Properties predicted by machine learning.

Task: estimate the ML-DFT (PBEsol) result for Cu5Pd2Mn (Pbam, No. 55).
Answer: phonon-limited resistivity at 300 K 5 μΩ cm